Estimates, from a fitted model

# ML-estimated bulk modulus B [GPa]; ML-estimated mean atomic volume [Å³]; ML-estimated enthalpy of formation from the elements [eV/atom]; ML-estimated melting point [kelvin]; ML-estimated highest Γ-point phonon frequency [wavenumbers]
HfRu₁₂ intermetallic (#225): 288, 14.15, -0.08, 2334, 260
Mg₂Mn intermetallic: 53, 18.88, 0.03, 1108, 300
Pa-3 CN2: 71, 8.92, 0.46, 539, 2200
indium trichloride: 13.4, 26.5, -1.40, 681, 310
yttrium nickel oxide Y₃Ni₂O₇: 160, 11.58, -2.86, 1847, 630
Sr₉Ba₂Co₆IrO₂₂: 111, 14.05, -2.33, 1616, 690
LaCO3Cl: 82, 14.66, -2.65, 1396, 1500
SrPtIn₅ intermetallic: 63, 24.4, -0.51, 1117, 170
C2/m LaCo7O12: 216, 9.51, -1.57, 1713, 690
Co(ClO₃)₂ (#4): 22.7, 14.12, -0.33, 489, 1200
cesium iron chloride Cs₃FeCl₅: 15.9, 33.6, -1.95, 791, 260
ytterbium cobalt arsenide Yb₂Co₄As₃: 116, 14.96, -0.71, 1487, 300
CdMo intermetallic (#13): 133, 18.04, 0.19, 1477, 230
Fd-3m MgY2S4: 70, 24.2, -2.17, 1862, 350
Ga4Se3: 40.5, 23.0, -0.59, 958, 280
CaSi2Ni2N2O12: 82, 11.22, -1.83, 1142, 1500
BaCr2Sn9: 52, 24.9, -0.20, 887, 200
Mg₀.₁Sc₀.₉ intermetallic: 55, 24.6, -0.13, 1490, 250
Al₀.₃B₅.₇Se: 150, 9.81, -0.33, 2251, 1000
sodium gadolinium telluride NaGdTe₂ (#166): 30.3, 32.0, -1.50, 1517, 160
samarium platinum oxide Sm₂Pt₂O₇: 209, 12.45, -2.21, 2006, 670
zirconium manganese nitride Zr₂Mn₂N₃: 180, 11.70, -1.24, 2063, 620
CaAg₄SeO₆ (#15): 72, 14.58, -0.98, 1049, 760
Sm4Al2ZnCo2O13: 192, 10.83, -3.03, 1940, 730
B12Te: 150, 8.92, -0.13, 2249, 1200
cerium titanium oxide CeTiO₄: 190, 12.29, -3.55, 2086, 680
NaSr₄Gd₆PO₁₆: 118, 14.56, -3.45, 2122, 800
HgN2: 25.9, 20.1, 0.28, 623, 1400
Ta₃In₀.₅₃₉Te₁.₆Se₂.₄ (#176): 75, 23.0, -0.64, 1707, 280
potassium calcium nickel fluoride KCaNi₂F₇: 69, 13.13, -2.93, 1379, 560
BaSiH6: 31.3, 11.32, -0.26, 752, 1900
MgBi2PtO6: 120, 12.75, -1.43, 1398, 650